gudmundite (FeSbS), F on the S site
functional: ML-r²SCAN with HSE06 band edges
remark: further charges may be stable
E(-1/0) - E_VBM: 1.1 eV

Ca2Bi4S7O25 (space group P2_1/c, #14)
functional: ML-r²SCANh
estimated electronic band gap: 5.0 eV

Mo (space group P4_132, #213), dilute-limit Cu incorporation
functional: ML-r²SCAN
impurity solution energy relative to its pure element: 0.7 eV

Sr6PdPt (space group R-3)
functional: ML-r²SCAN
estimated electronic band gap: 0.0 eV